Machine-learning estimates for materials that may not exist (not calculations):

ML-DFT-r2SCAN run on a-HfO2 covered by crystalline Ni3Ag (remark: a learned potential made the glass; this method failed a lab check) finished: effective work function = 4.48 eV
ML-r2SCAN+rVV10 run on non-crystalline W0.59B0.34Zr0.07O2.42 (remark: a learned potential made the glass) finished: formation energy = -2.36 eV/atom